# Approximate values from a learned model for known or invented materials (not simulated directly)

With ML-r2SCAN+rVV10 with HSE06 band edges, we obtain for the orthorhombic BaPd(010)/cubic CeO₂(111) contact (remark: this method failed a lab check) a φBn of 0.7 eV. Calculations on CoSn2 on CdSe(000-1) with ML-r²SCAN yield a γ_int of 0.4 J/m^2. Calculations on triclinic C₁₃H₁₁NS₂ [P1̄] with ML-r2SCAN+rVV10 yield an electron effective mass m* of 5 m₀. Calculations on the Pt–Bi exchange defect in hexagonal Pt₂Bi₃ [P6₃/mmc] (charge: 0) with ML-r²SCAN yield a close anti-site pair energy of 2.5 eV. With ML-r²SCAN, we obtain for crystalline BeTa on amorphous Al2O3 (remark: a learned potential made the glass; this method failed a lab check) a WF_eff of 3.9 eV. With ML-r²SCAN, we obtain for the (001) tetragonal LuSr₅Se surface [P4/mmm] a r²SCAN ΔE_ads(H) of -0.8 eV. With ML-HSE, we obtain for monoclinic RbYbAs₂O₇ [P2₁/c] an ε∞ of 2.7. With ML-r²SCAN, we obtain for ScRe2 on c-BN(110) a γ_int of 3.4 J/m^2. With ML-r²SCAN, we obtain for a single aluminum impurity atom in A15 W a solution energy E_sol (elemental solute reference) of 0.0 eV. Calculations on monoclinic Ba₈Ga₂Ti [C2/m] with ML-r2SCAN+rVV10 yield an unscreened plasma frequency of 1.2 eV. With ML-HSE06 on a learned potential's paths, we obtain for Cd diffusion via vacancies in monoclinic Cd₁₀TeAu₆S₁₂ [C2/c] (ion charge: 2, path: the easiest) a barrier height for migration of 0.8 eV. With an ML model of a dielectric-dependent hybrid+SOC, we obtain for the junction between La₀.₅Y₀.₅InO₃ and Ba₀.₅Sr₀.₅Zr₀.₇₅Sn₀.₂₅O₃, pseudomorphic on SrZr₀.₇₅Sn₀.₂₅O₃(001) (remark: this method failed a lab check) a conduction band offset Ec(Ba₀.₅Sr₀.₅Zr₀.₇₅Sn₀.₂₅O₃) − Ec(La₀.₅Y₀.₅InO₃) of 0.6 eV.